Machine-learning estimates, not calculations

I4/mmm Hf3Te2(001) on Pm-3n W(100) was studied in ML-r²SCAN+rVV10, where its work of separation W_sep equals 1.8 J/m^2.

monoclinic arsenic triselenide (010) on an orthorhombic strontium zirconate (010) substrate was studied in ML-r²SCAN+rVV10, where its work of separation W_sep equals 0.5 J/m^2.

cubic titanium nickel tin (110) on a tetragonal lanthanum copper oxysulfide (001) substrate was studied in ML-r²SCAN+rVV10, where its work of separation W_sep equals 2.4 J/m^2.

β-Ta2N(10-10) on an A15 tungsten(100) substrate was studied in ML-r²SCAN+rVV10, where its work of separation W_sep equals 6.1 J/m^2.

orthorhombic chrome carbide (101) on a hexagonal hafnium diboride (0001) substrate was studied in ML-r²SCAN+rVV10, where its work of separation W_sep equals 5.5 J/m^2.

Within ML-r²SCAN+rVV10, cubic FeCo(110) on a hexagonal zirconium(0001) substrate is found to have a work of separation W_sep of 4.5 J/m^2.

hexagonal Ti2InN(0001) on a body-centered cubic tantalum(110) substrate was studied in ML-r²SCAN+rVV10, where its work of separation W_sep equals 5 J/m^2.

cubic iridium(111) on a rhombohedral KNdTe2(10-14) substrate was studied in ML-r²SCAN+rVV10 (remark: this method failed a lab check: work of separation), where its work of separation W_sep equals 1.6 J/m^2.

Within ML-r²SCAN+rVV10, tetragonal BaCu2O2(001) on an orthorhombic lanthanum yttrium oxide (100) substrate is found to have a work of separation W_sep of 1.1 J/m^2.

cubic HfRu(110) on a cubic nickel monoaluminide (110) substrate was studied in ML-r²SCAN+rVV10, where its work of separation W_sep equals 4 J/m^2.

Within ML-r²SCAN+rVV10, fcc copper(111) on an orthorhombic magnesium tetraboride (100) substrate (remark: this method failed a lab check: work of separation) is found to have a work of separation W_sep of 2 J/m^2.

Within ML-r²SCAN+rVV10, CrB-type nickel monoboride (111) on a 4H-CdBr2(0001) substrate (remark: this method failed a lab check: work of separation) is found to have a work of separation W_sep of 0.3 J/m^2.

cubic TbNiSb(110) on an orthorhombic antimony trisulfide (100) substrate was studied in ML-r²SCAN+rVV10, where its work of separation W_sep equals 1.3 J/m^2.

tetragonal molybdenum dioxide (001) on an orthorhombic nickel germanide (001) substrate was studied in ML-r²SCAN+rVV10, where its work of separation W_sep equals 1.5 J/m^2.

fcc copper(111) on a hexagonal ZrNi3(10-11) substrate was studied in ML-r²SCAN+rVV10, where its work of separation W_sep equals 3.7 J/m^2.

tetragonal tin(110) on a tetragonal barium ditelluride (101) substrate was studied in ML-r²SCAN+rVV10 (remark: this method failed a lab check: work of separation), where its work of separation W_sep equals 0.8 J/m^2.